Q: What does ML-r2SCANh give for cubic Hf2In2O7 (Fd-3m) (remark: without LO-TO splitting)?
A: The highest optical phonon frequency at Γ is 816 1/cm.

Q: What does ML-r2SCAN+rVV10 give for non-crystalline (HfO2)0.765(B2O3)0.148(Nb2O5)0.086 (remark: a learned potential made the glass)?
A: The Young's modulus of elasticity is 116 GPa.